Neural-network predictions for known or invented materials.

Formula & Method & Remark & Density [g/cm³] \\
\hline
amorphous Hf48Ga30W22 oxide & ML-r2SCAN+rVV10 & a learned potential made the glass & 7.23 \\
amorphous Te38Si35Nb27 oxide & ML-r2SCAN+rVV10 & a learned potential made the glass & 4.15 \\
amorphous As19Al16Se65 & ML-r2SCAN+rVV10 & a learned potential made the glass & 4.17 \\
amorphous 49.3In2O3-50.7WO3 (mol%) & ML-r2SCAN+rVV10 & a learned potential made the glass & 6.81 \\
amorphous 64La2O3-36Sc2O3 (mol%) & ML-r2SCAN+rVV10 & a learned potential made the glass & 5.58 \\
amorphous B59Zn41 oxide & ML-r2SCAN+rVV10 & a learned potential made the glass & 3.49 \\
amorphous Sb12La33S38Se17 & ML-r2SCAN+rVV10 & a learned potential made the glass & 5.36 \\
amorphous Ta54Cu25Ir10Pt11 & ML-r2SCAN & a learned potential made the glass & 15.69 \\
amorphous 72TeO2-28HfO2 (mol%) & ML-r2SCAN+rVV10 & a learned potential made the glass & 6.23 \\
amorphous Al81Te11Ge8 oxide & ML-r2SCAN+rVV10 & a learned potential made the glass & 3.73 \\
amorphous Ga25S37Bi6Se32 & ML-r2SCAN+rVV10 & a learned potential made the glass & 4.02 \\
amorphous 87HfO2-8.5Y2O3-4.5Al2O3 (mol%) & ML-r2SCAN+rVV10 & a learned potential made the glass & 8.51 \\